Estimates from a network trained on simulations for known or invented materials

We ran ML-r²SCAN on Mg2NbN3 (P42/mmc) and found that its estimated bandgap energy is 0.2 eV.

When NaTlTcF6 (P1) is calculated with ML-r²SCAN, the G is 11 GPa.